{"formula": "Cd0.125Zn0.875S/Si0.75Ge0.125Sn0.125 heterostructure on a (001) Si0.6875Ge0.3125 substrate", "xc": "ML-HSE06+SOC", "remark": "this method failed a lab check", "Ev(Zn0.875Cd0.125S) - Ev(Si0.75Ge0.125Sn0.125) [eV]": -1.7}
{"formula": "Zr4Ru7Ge6", "sg": "Im-3m", "case": "Ge and Ru on each other's sites, charge: 0", "xc": "ML-DFT-r2SCAN", "defect formation energy E_form of a closely spaced antisite pair [eV]": 1.9}
{"formula": "a-Sr0.44La0.35Si0.21O1.38", "xc": "ML-DFT-r2SCAN", "remark": "a learned potential made the glass", "per-atom formation energy [eV atom⁻¹]": -3.3}
{"formula": "Pb3HfO8", "sg": "P2, monoclinic", "xc": "ML-DFT-r2SCAN", "average linear thermal expansivity at room temperature [ppm/K]": 5}
{"formula": "a-Hf0.39Ta0.31Si0.3O2.16", "xc": "ML-r2SCAN with HSE06's shift", "remark": "a learned potential made the glass; this method failed a lab check", "estimated Tauc band gap [eV]": 5.1}
{"formula": "MnSi on β-Ga2O3(100)", "xc": "ML-DFT-r2SCAN", "areal energy density of the interface [J/m^2]": 2.0}
{"formula": "Ta2Ti6VO18", "sg": "Pc, monoclinic", "xc": "ML-r2SCAN+U", "ΔEf [eV atom⁻¹]": -3.2}
{"formula": "In2AsP(001)/IrSn2 interface", "xc": "ML-r2SCAN with HSE06 band edges", "remark": "this method failed a lab check", "Schottky barrier height for electrons [eV]": 0.0}
{"formula": "Bi4FeAl7O18", "sg": "P2, monoclinic", "case": "(101) surface plane, from the bulk band edges", "xc": "ML-r2SCAN+U", "ionization energy [eV]": 6.4}
{"formula": "Ba3LaCuAs4", "sg": "P2/c", "xc": "ML-DFT-r2SCAN", "shear modulus μ [GPa]": 24}
{"formula": "Sr(10-11) contact to Rh2S3(100)", "xc": "ML-r2SCAN+rVV10 with HSE06 band edges", "remark": "this method failed a lab check", "Schottky barrier height for electrons [eV]": 0.4}
{"formula": "ZnP2O7", "sg": "P21, monoclinic", "case": "T/K = 300", "xc": "ML-r2SCAN+U", "lattice thermal conductivity κ_pure of isotopically pure material [W/(m K)]": 1.7}
{"formula": "YAgF6", "sg": "R-3, rhombohedral", "case": "T/K = 300", "xc": "ML-DFT-r2SCAN", "lattice thermal conductivity κ_pure of isotopically pure material [W/(m K)]": 2.5}
{"formula": "amorphous In79Ni17Zr4 oxide", "xc": "ML-r2SCAN+rVV10", "remark": "a learned potential made the glass", "energy of formation ΔEf [eV atom⁻¹]": -1.8}
{"formula": "Cu2SeO3", "sg": "C2/m", "case": "temperature: 300", "xc": "ML-DFT-r2SCAN", "κL (avg., isotopically pure, 300 K, r2SCAN-BTE) [W/(m K)]": 2.8}
{"formula": "Ir2Ti2O7", "sg": "C2/m", "case": "interstitial Ir", "xc": "ML-DFT-HSE06", "remark": "further charges may be stable", "transition level ε(0/-) measured from the VBM [eV]": 1.4}
{"formula": "α-chromium metal", "case": "isolated Ag solute atom", "xc": "ML-DFT-r2SCAN", "solution energy referenced to the solute's elemental chemical potential [eV]": 1.9}
{"formula": "amorphous silicon boron lanthanum zirconium oxynitride (Si0.41B0.36La0.13Zr0.1O0.54N0.81)", "xc": "ML-r2SCAN+rVV10", "remark": "a learned potential made the glass", "elastic modulus [GPa]": 116}
{"formula": "Rb4Cu6O5", "sg": "P31m", "case": "(10-12) surface, from the bulk band edges", "xc": "ML-DFT-r2SCAN", "ionization energy [eV]": 3.2}
{"formula": "a-Te0.35As0.32Ge0.24S0.09", "xc": "ML-DFT-HSE06", "remark": "a learned potential made the glass", "estimated band gap excluding tail states [eV]": 1.5}
{"formula": "TlSnAsF6", "sg": "P3, trigonal", "xc": "ML-r2SCAN+rVV10", "bulk modulus K [GPa]": 19}
{"formula": "Th2HgTe", "sg": "Fm-3m, cubic", "xc": "ML-DFT-HSE06", "estimated band gap [eV]": 0.0}
{"formula": "cubic CuI(110)/cubic TaN(100)", "xc": "ML-r2SCAN+rVV10", "remark": "this method failed a lab check", "work of separation [J/m^2]": 0.8}
{"formula": "β-Al0.25In0.25Ga1.5O3/β-AlGa0.75In0.25O3 heterostructure on a (010) β-Al1.5Ga0.5O3 substrate", "xc": "an ML model of a dielectric-dependent hybrid+SOC", "remark": "this method failed a lab check", "Ev(β-Al0.25In0.25Ga1.5O3) - Ev(β-AlIn0.25Ga0.75O3) [eV]": 0.1}
{"formula": "amorphous Ge31Ga10Se47Te12", "xc": "ML-r2SCAN+D3", "remark": "a learned potential made the glass", "per-atom formation energy [eV atom⁻¹]": -0.2}
{"formula": "Ba20ZnCu2Ag10P2N28", "sg": "P-1", "xc": "ML-DFT-r2SCAN", "shear modulus μ [GPa]": 25}
{"formula": "SrCaPdO3", "sg": "I-4, tetragonal", "xc": "ML-DFT-r2SCAN", "shear modulus μ [GPa]": 48}
{"formula": "crystalline Hf3NbN4 gate on a-HfSiO4, with 7 interfacial O atoms per nm²", "xc": "ML-DFT-r2SCAN", "remark": "a learned potential made the glass; this method failed a lab check", "effective work function of the metal on the dielectric [eV]": 4.8}
{"formula": "La4VBiSb", "sg": "Cmcm, orthorhombic", "xc": "ML-r2SCAN+rVV10", "unscreened plasma frequency [eV]": 1.8}
{"formula": "BiCl5", "sg": "I4/m, tetragonal", "case": "point defect Cl_i", "xc": "ML-r2SCAN+rVV10 with HSE06 band edges", "remark": "further charges may be stable", "transition level ε(0/-) measured from the VBM [eV]": 1.8}
{"formula": "ordered CdTe0.8Se0.2", "sg": "R3m, rhombohedral", "xc": "ML-r2SCAN and r2SCAN+rVV10", "low-frequency dielectric constant": 10}
{"formula": "NbP(001) contact to HfO2(011) [Pbca]", "xc": "ML-r2SCAN+rVV10 with HSE06 band edges", "remark": "this method failed a lab check", "Schottky barrier height for electrons [eV]": 1.6}